Estimates, from a fitted model

ML-estimated atomic volume [Å³]:
CrRbSO₄F = 14.7
LiH₄C₄Br₀.₇₅I₀.₂₅O₅ = 11.8
YbSn2 = 26
Nb₂Nd₄Na₂K₂Te₁₃ = 33
KSbP₂S₈ = 25
HgI3C7 = 24
Na3InTe4O15 = 12.4
Sn₂TlLi (#225) = 24
Mg2ZnH2F8 = 10.5
Sr3Zn2BrF9 = 15.2
Ca2YPtO6 = 12.5
EuCsGeS₄ = 28
Cd₂SeO₂ = 17.2
TeAsH₉C₃OF₄ (#19) = 11.4
N₇Br₆ = 26
Cr₃Tl₂I₂F₆ = 20